These calculated values have been blurred a little, so none is exact

crystal & space group & case & functional & remark & result \\
\hline
germanium & - & S replacing a Ge atom paired with interstitial H & approximate HSE06 & - & energy released by the reaction S_Ge(0) + H_i(+1) → S_Ge–H_i(+1) 2.4 eV \\
monoclinic HfO2 & P21/c & nearest-neighbour pair of Mg substituting for Hf and a single O vacancy & approximate HSE06 & the host may rearrange around Mg_Hf–v_O(+2) & energy gain upon Mg_Hf(0) + v_O(+2) → Mg_Hf–v_O(+2) 1.08 eV \\
β-Si3N4 & - & P_Si-V_N pair & approximate HSE06 & P_Si–v_N can rearrange into a lower defect & transition level above valence band (+2/0) 1.63 eV \\
corundum (Al2O3) & - & C on O's site next to Hf on Al's site & approximate HSE06 & - & defect-pair binding energy for C_O(0) + Hf_Al(+1) → C_O–Hf_Al(+1) 0.16 eV \\
cubic In2O3 & - & C_O-V_O complex & approximate HSE06 & C_O–v_O(+8) may not be converged; C_O–v_O(+6) may not be converged; the host may rearrange around C_O–v_O(+8) & position of the +8/+6 level above the VBM 0.77 eV \\
monoclinic Ga2O3 & - & complex of beryllium in place of one gallium atom and carbon substituting for oxygen & approximate HSE06 & - & ε(+3/+1) above the valence band maximum 3.13 eV \\
silicon & - & Te on Si's site next to interstitial F & approximate HSE06 & - & charge-neutral pair binding energy 1.7 eV \\
wurtzite GaN & - & Li_Ga-Mn_Ga pair & approximate HSE06 & - & binding energy for E_F pinned at the valence band's top 0.58 eV \\
ZB GaAs & - & nearest-neighbor pair of Zn substituting for Ga and a Ga atom occupying an As site & approximate HSE06 & - & charge-conserving binding energy for Ga_As(+1) + Zn_Ga(-1) → Ga_As–Zn_Ga(0) 0.57 eV \\
Sc2O3 & - & Pd in interstitial configuration carrying total charge 0, bixbyite & approximate HSE06 & - & activation energy for migration (in all three dimensions) 0.48 eV \\
wurtzite ZnO & - & substitutional F on the O sublattice paired with S replacing an O atom & approximate HSE06 & the host may rearrange around S_O(+2) & complex binding energy with E_F at the valence band's top -0.46 eV \\
zinc-blende AlAs & - & Be on Al's site next to Be on Al's site & approximate HSE06 & - & binding energy (positive if they attract) (Be_Al(-1) + Be_Al(-1) + h⁺ → Be_Al–Be_Al(-1)) 0.04 eV \\
Y3Al5O12 & Ia-3d & Cl_O bound to a nearest-neighbour O vacancy with charge +3, garnet & approximate r2SCAN & - & migration barrier (in all three dimensions) 2.04 eV \\
cubic diamond (C) & - & N at a site normally held by C adjacent to Al substituting for C & approximate HSE06 & - & complex binding energy for total charge -1 2.1 eV \\
sinoite (Si2N2O) & - & B substituting for Si next to N occupying one O site & approximate HSE06 & - & binding energy, neutral complex from neutral partners 1.09 eV \\
bixbyite Y2O3 & - & Zr-on-Y substitution next to O at an interstitial site & approximate HSE06 & - & binding energy (positive if they attract) (Zr_Y(+1) + O_i(-2) → Zr_Y–O_i(-1)) 0.81 eV \\